crystal  space group  method  resistivity times mean free path [×10⁻¹⁶ Ω m²]
Sc-Ni-Ag compound Sc₆NiAg₅  P6̄2m, no. 189  ML-r2SCAN meta-GGA  13.8
Zn2Al  P4  ML-r2SCAN meta-GGA  9.3
Sr-Pd-Ga compound Sr₂Pd₃Ga₂  C2/m, no. 12  ML-r2SCAN meta-GGA  18.7
Sc4MgZn2Ga  R-3m  ML-r2SCAN meta-GGA  16.8
Ta-Al-Mo-W compound TaAl₁₂Mo₆W₄  P4/mmm, no. 123  ML-r2SCAN meta-GGA  14.5
Rh6P2Te3Se  C2/m  ML-r²SCAN+rVV10  23.7
Ta3Hf2  I4/mmm  ML-r2SCAN meta-GGA  7.6
La-Sc-Pt compound LaSc₃Pt₂  P6mm, no. 183  ML-r2SCAN meta-GGA  28.7